According to ML-HSE06, a (310)-oriented TiBi2O5 surface in Cmc21 (from the bulk band edges) has an ionization potential of 7.68 eV.